Output of a DFT surrogate for known or invented materials (not calculations)

| Compound | Space group | Functional | Remark | Result |
|---|---|---|---|---|
| SrIrGe | P6_3/mmc | ML-DFT (r2SCAN) | - | unscreened plasma frequency 5.00 eV |
| β-AlGaO3/β-Al0.5In0.25Ga1.25O3 interface grown on β-AlGaO3(−201) | - | an ML model of a dielectric-dependent hybrid+SOC | this method failed a lab check | conduction band step from β-AlGaO3 to β-Al0.5In0.25Ga1.25O3 -0.66 eV |